C8H4O6Np (space group C2/c)
functional: ML-r2SCAN
electronic band gap at the r2SCAN level without SOC: 1.8 eV

SrHCl (space group I41/a)
functional: ML-r2SCAN
electronic band gap at the r2SCAN level without SOC: 4.7 eV